Estimated by a model fitted to DFT

Calculations on Ta$_{2}$AlC(0001) grown on Yb(100) with surrogate r2SCAN+rVV10 yield a work of separation (WoS) of 2.76 J m⁻².
Calculations on Cu(110) grown on GeAsSe(001) with surrogate r2SCAN+rVV10 (remark: this method failed a lab check: work of separation) yield a work of separation (WoS) of 1.07 J m⁻².
Calculations on Ac(100) grown on Cr$_{3}$C$_{2}$(001) with surrogate r2SCAN+rVV10 yield a work of separation (WoS) of 2.76 J m⁻².
Calculations on LaBO$_{3}$(101) grown on Ba$_{2}$BiSbO$_{6}$(11-20) with surrogate r2SCAN+rVV10 yield a work of separation (WoS) of 0.84 J m⁻².
With surrogate r2SCAN+rVV10, we obtain for SrMnO$_{3}$(100) grown on ZnAl$_{2}$Se$_{4}$(100) a work of separation (WoS) of 0.68 J m⁻².
Calculations on I4/mcm Pt3Ge(101) on P63/mmc Tl(0001) with surrogate r2SCAN+rVV10 yield a work of separation (WoS) of 1.9 J m⁻².
Calculations on Pm(0001) grown on tetragonal GeO$_{2}$(110) with surrogate r2SCAN+rVV10 (remark: this method failed a lab check: work of separation) yield a work of separation (WoS) of 2.72 J m⁻².
Calculations on TiTc(100) grown on FePt(001) with surrogate r2SCAN+rVV10 yield a work of separation (WoS) of 4.98 J m⁻².